Predictions of a model fitted to DFT for known or invented materials (not simulated directly).

Task: estimate the ML-r²SCAN+U and HSE06 result for Sr6Y2ScFeO12 (space group R-3c).
Answer: static dielectric constant ε_0 17.5

Q: What does ML-r²SCAN+rVV10 with HSE06 band edges give for 1L-ZrS2 supported on ZrN(100) (remark: this method failed a lab check)?
A: The n-type SBH is 0.29 eV.

Q: What does ML-r²SCAN give for 4H-SiC(000-1) contacted by TiS?
A: The interface energy is 1.49 J/m².

Task: estimate the ML-r²SCAN result for Ge(221) (space group Pm-3n, No. 223).
Answer: specific surface energy 0.94 J/m²

Q: What does an ML model of a dielectric-dependent hybrid + SOC give for a LaScO3/NaTa0.5Sb0.5O3 heterostructure on a (001) BaHf0.25Ti0.75O3 substrate (remark: this method failed a lab check)?
A: The E_c(NaTa0.5Sb0.5O3) - E_c(LaScO3) is -1.92 eV.

Task: estimate the ML-r²SCAN result for the (101) surface of Ta2Mn11Ga3 (space group P21).
Answer: specific surface energy 1.84 J/m²

Q: What does ML-r²SCAN+rVV10 with HSE06 band edges give for an Ag-on-In antisite defect in AgCd2InSe4 (space group Cm, No. 8) (remark: further charges may be stable)?
A: The trap level E_t − E_v (1+/0) is 0.01 eV.

Task: estimate the ML-r²SCAN+rVV10 result for amorphous Al66Mg29La5 oxide (remark: a learned potential made the glass).
Answer: E 133 GPa

Task: estimate the ML-r²SCAN result for Ba3Mg4Pd4(105) (space group Immm, No. 71).
Answer: specific surface energy 0.65 J/m²

Task: estimate the ML-HSE result for Zr on Y's site in Y2Ge2O7 (space group Fd-3m) (remark: further charges may be stable).
Answer: trap level E_t − E_v (0/1-) 5.07 eV

Q: What does ML-HSE give for RbZn4In6Bi4Se20 (space group C2/m, No. 12)?
A: The estimated band gap E_g is 0.00 eV.

Q: What does ML-r²SCAN+rVV10 with HSE06 band edges give for 1L-WSe2 supported on Cu(100) (remark: this method failed a lab check)?
A: The n-type SBH is 0.71 eV.

Task: estimate the ML-HSE06 + SOC result for an In0.0625Al0.9375As0.4375Sb0.5625/In0.1875Ga0.8125As heterostructure on a (001) Al0.8125Ga0.1875P substrate (remark: this method failed a lab check).
Answer: E_c(In0.1875Ga0.8125As) - E_c(In0.0625Al0.9375As0.4375Sb0.5625) 0.26 eV

Task: estimate the ML-r²SCAN+rVV10 result for Ba2HfSnN4 (space group R-3m, No. 166).
Answer: shear modulus G 75 GPa

Task: estimate the ML-r²SCAN+rVV10 with HSE06 band edges result for interstitial H in Sb8Se3S9 (space group P-1, No. 2) (under the most favorable growth conditions for the defect) (remark: further charges may be stable).
Answer: defect formation enthalpy with the Fermi energy at midgap 0.81 eV

Task: estimate the ML-r²SCAN result for W45Ir34Zr21 glass (at.%) (remark: a learned potential made the glass).
Answer: E_form -0.12 eV per atom

Task: estimate the ML-r²SCAN result for Sc3Ir2Au(110) (space group P4/mmm, No. 123).
Answer: vacuum work function 3.93 eV

Q: What does ML-HSE give for Cd2ZnReO6 (space group C2/m, No. 12)?
A: The estimated band gap E_g is 1.15 eV.

Q: What does ML-r²SCAN+rVV10 give for Ba2NbO4(110) (space group I4/mmm, No. 139)?
A: The vacuum work function is 2.84 eV.

Task: estimate the ML model of the study of adsorption in HSE06 (starting from r²SCAN's structures) result for Ag2ScS3(22-1) (space group Cc, No. 9).
Answer: energy of adsorption of CO from the Heyd–Scuseria–Ernzerhof (HSE06) functional -0.51 eV

Q: What does ML-r²SCAN+rVV10 give for BaGaGe2As3 (space group Pnma, No. 62)?
A: The enthalpy of formation is -0.53 eV per atom.

Q: What does ML-r²SCAN give for La3Cu3Sb4 (space group I-43d, No. 220)?
A: The effective mass of a hole (m*_h) is 0.99 m0.

Task: estimate the ML-r²SCAN result for crystalline Mo3NbC4 on amorphous Al2O3 with 2 O/nm² between them (remark: a learned potential made the glass).
Answer: work of adhesion W_ad for rigid separation 2.25 J/m²

Task: estimate the ML-r²SCAN result for the (001) surface of Mg5Ta3N8 (space group C2/m).
Answer: vacuum work function 2.82 eV

Q: What does ML-r²SCAN give for the (100) surface of Cs3CuO (space group Cmce)?
A: The E_vac − E_VBM is 1.94 eV.

Task: estimate the ML-r²SCAN+rVV10 with HSE06 band edges result for P3121 Se(10-10) on Pcca BiGaO3(001).
Answer: E_v(Se) - E_v(BiGaO3) 1.40 eV

Task: estimate the ML-r²SCAN+rVV10 result for Re(0001) on HfSi2(101) (remark: this method failed a lab check).
Answer: separation work 4.05 J/m²

Task: estimate the ML-r²SCAN+rVV10 with HSE06 band edges result for Zn(0001) on ZnO(11−20) (wurtzite structure).
Answer: n-type SBH 0.00 eV

Q: What does an ML model of a dielectric-dependent hybrid + SOC give for LaLuO3/Ba0.5Sr0.5Hf0.25Ti0.75O3 on GdScO3(001) (remark: this method failed a lab check)?
A: The E_c(Ba0.5Sr0.5Hf0.25Ti0.75O3) - E_c(LaLuO3) is -3.42 eV.

Task: estimate the ML-r²SCAN+rVV10 with HSE06 band edges result for Sb substituting for Sn in SnS2 (space group P-3m1, No. 164) (under the most favorable growth conditions for the defect) (remark: further charges may be stable).
Answer: defect formation enthalpy with the Fermi energy at midgap 0.17 eV

Task: estimate the ML-r²SCAN result for the (201) surface of Ni6PtCu (space group Pm-3).
Answer: specific surface energy 2.10 J/m²

Task: estimate the ML-r²SCAN with HSE06's shift result for amorphous (SiO2)0.581(Al2O3)0.163(MgO)0.256 (remark: a learned potential made the glass; this method failed a lab check).
Answer: estimated band gap energy by the Tauc method 6.14 eV